1. amorphous Ge73Y27 oxynitride with 27% N: ML-r²SCAN (remark: a learned potential made the glass) predicted gap with tail states 2.98 eV
2. Co2O3I in Cmce: ML-r²SCAN+U energy of formation -0.90 eV per atom
3. junction between In0.1875Ga0.8125As0.25P0.5625Sb0.1875 and GaSb on a (110) InAs substrate: ML-HSE06 + SOC (remark: this method failed a lab check) hole barrier from the first layer into the second -0.35 eV
4. BeAu in contact with SiGe(110): ML-r²SCAN with HSE06 band edges (remark: this method failed a lab check) electron barrier 0.82 eV
5. Ge43Ga15S42 glass: an ML model of a learned potential density 3.85 g/cm³
6. CaPdAs2 in Ccce: ML-PBEsol + SOC resistivity at 300 K 45.8 μΩ cm
7. Cs2Hg3Ge2S8 in P-1: ML-r²SCAN and r²SCAN+rVV10 electronic permittivity 4.88
8. amorphous Si57Al22La21 oxide: ML-r²SCAN (remark: a learned potential made the glass) predicted gap with tail states 4.39 eV
9. amorphous Ti58Te42 oxide: an ML model of a learned potential density 4.43 g/cm³
10. Hf2N2O in Immm: ML-r²SCAN electronic permittivity 6.07
11. CsTlHg2O2 in Amm2: ML-r²SCAN+rVV10 hole mass 1.09 m_e
12. Mg(0001) on TiO2(001) (brookite structure): ML-r²SCAN+rVV10 (remark: this method failed a lab check) work of separation 1.37 J/m²
13. Ca3CsO2 in Pmna: ML-r²SCAN shear modulus 8.2 GPa
14. LaZn5 in contact with diamond(001): ML-r²SCAN interface energy 3.80 J/m²
15. HfSiS contact to single-layer PtSe2: ML-r²SCAN+rVV10 with HSE06 band edges (remark: this method failed a lab check) electron barrier 0.76 eV
16. K2PtF6 in P-3m1: ML-r²SCAN0 electronic permittivity 2.22
17. Ag2GaAlO4 in Pnnm, neutral O vacancy defect, O-rich conditions: ML-r²SCAN defect formation energy 4.08 eV
18. Y3Tl3O4 in R-3m: ML-r²SCAN+rVV10 (remark: without LO-TO splitting) top optical phonon 511 cm⁻¹
19. Zn48S52 glass: ML-r²SCAN (remark: a learned potential made the glass) static dielectric constant 11.6
20. NbNiSn in P63/mmc, (0001)-oriented surface: ML-r²SCAN work function 3.69 eV
21. Ba3Mg2Be5CoAg4 in I-4m2: ML-r²SCAN shear modulus 15.2 GPa
22. Cd3Sb4(N2H4)2(OH)2S8 in P-1, (010) surface, from the bulk band edges: ML-HSE ionization potential 6.20 eV
23. Cr23P6 in Fm-3m, neutral Cr vacancy defect, Cr-rich conditions: ML-r²SCAN defect formation energy 0.27 eV
24. SrAg6Sn2 in P4/mmm, (110)-oriented surface: ML-r²SCAN surface energy 0.78 J/m²